Ni7Zr2 (C2/m), (60-1) surface plane
functional: ML-DFT-PBEsol
E_vac − E_F: 4.30 eV

Hf (R-3m), dilute Cu solute
functional: ML-r2SCAN+rVV10
heat of solution ΔH_sol from the pure element: 0.74 eV